# ML estimates for known or invented materials (not first-principles results)

crystal, symmetry, theory, remark, result
La-In compound La11In10, I4/mmm, ML-r²SCAN, -, zero-point energy 15.3 meV/atom
amorphous Fe84P8Ta8, -, ML-r²SCAN, a learned potential made the glass, bond length averaged over all bonds 2.613 Å